ML estimates for possibly hypothetical materials (not calculations).

* Zn3Si [Pm-3n], Zn_Si + Si_Zn antisite pair, charge: 0: ML-r²SCAN defect formation energy E_form of a closely spaced antisite pair 0.22 eV
* ZnGaAlTeSe3 [P1], calculated at 300 K: ML-r2SCAN+rVV10 isotopically pure lattice thermal conductivity 8.1 W/m-K
* amorphous Cu63Sr37 oxide: ML-r²SCAN (remark: a learned potential made the glass) static dielectric constant 12.8
* Y3Mn9In3Co4 [Pm-3m]: ML-r²SCAN (remark: without LO-TO splitting) highest optical phonon frequency at Γ 255 cm⁻¹
* Cmcm VB(010) on C2/c BiVO4(010): ML-r2SCAN+rVV10 (remark: this method failed a lab check) interface separation energy 3.10 J m⁻²
* Fe2CoIrAl4 [R-3m]: ML-GGA-PBEsol shear elastic modulus 126 GPa
* Ba2GeTe4 [P2_1/m]: ML-r²SCAN r2SCAN high-frequency relative permittivity 7.34
* Mo9PuS9 [P4/nmm]: ML-r²SCAN ΔHf -0.79 eV per atom
* TlYP2S6 [P21], Y migration by the interstitial mechanism, charge: 2, path: the easiest: ML-HSE06 on a learned potential's paths migration barrier 1.31 eV
* VScC [P3m1]: ML-r²SCAN shear elastic modulus 55 GPa
* BaHTe [R3m], (10-11) facet: ML-r²SCAN surface energy per unit area 0.33 J m⁻²
* Hf2Ru6C [Fm-3m], (100) surface: ML-r²SCAN WF 4.28 eV